Surrogate-model predictions

## bulk 2H-WSe2, Na at a W site next to a vacancy on the Se site
estimated HSE06 results
binding energy (positive if they attract) (Fermi level at the conduction band's bottom): 0.52 eV

## α-Al2O3 (space group R-3c), Cl replacing an O atom next to K on the Al site
ML-predicted HSE06 results
binding energy when E_F lies at mid-gap: 1.65 eV

## ZrN (space group Fm-3m), Sb_N–V_N pair, rock-salt
estimated r2SCAN results
energy barrier for diffusion (excluding formation): 3.99 eV

## zinc-blende GaAs, La on Ga's site next to Mg on Ga's site
ML-estimated HSE06 results
binding energy in the neutral charge state: 0.02 eV